# A fitted model's guesses for materials that may not exist (not first-principles results)

Formula	Theory	Remark	Reversible work of separation per unit interface area [J m-2]
stack of two TiThTe4 monolayers	ML-r2SCAN+rVV10	this method failed a lab check	0.30
bilayer B2Te2O9	ML-r2SCAN+rVV10	this method failed a lab check	0.43
stack of two CuCSO3F3 monolayers	ML-r2SCAN+rVV10	this method failed a lab check	0.15
stack of two GaGeSe monolayers	ML-r2SCAN+rVV10	this method failed a lab check	0.25
stack of two InSb2Te4Cl monolayers	ML-r2SCAN+rVV10	this method failed a lab check	0.30
bilayer CuInGe2Te6	ML-r2SCAN+rVV10	this method failed a lab check	0.31
stack of two PdAsTe monolayers	ML-r2SCAN+rVV10	this method failed a lab check	0.53
stack of two SiP monolayers	ML-r2SCAN+rVV10	this method failed a lab check	0.25